Estimates, from a fitted model

Columns: ML-estimated band gap [eV]; ML-estimated coefficient of linear thermal expansion [10⁻⁶/K]; ML-estimated melting point [kelvin]
CuH4NNbO4: 2.5 14 800
KEr2AsS7: 2.4 17 1100
Y0.81MnNb0.19O4: 1.9 7.2 1800
ScCa3N3: 2.0 12 1800
LiH0.1F0.9: 11.4 34 990
Ba6OSe5: 3.1 15 1900
LaCuNi2S6: 0.67 13 1300
K2HfLi2S4: 3.6 24 1200
CsCdAs: 0.54 24 1100
Ba3FeNb2O9: 1.8 9 2000
La2Co0.85Zn0.15O4: 2.9 12 2000
indium monoxide (InO): 1.7 9 1600
KGd2Ag3Te5: 1.2 18 1200
Sn2B2Te5: 0.8 14 860
Rb0.94K0.06Te: 1.4 32 910
Yb0.19Lu0.81VO4: 3.7 4.1 2000
CsZr0.39Mo1.61O6: 3.3 17 1200
RbSr12SmTe2Se12: 2.9 16 1800
CsMgYS3: 3.7 18 1600
Eu2Se3O12 (Pbcn): 3.2 13 950
orthorhombic KV2Cl3O13 (Ima2, orthorhombic): 2.8 33 500
AgCuAl2Se4: 2.6 7.1 1300
LaBTe3: 1.1 14 1200
triclinic NaZnH5Pd2P2O6 (P-1, triclinic): 3.5 17 760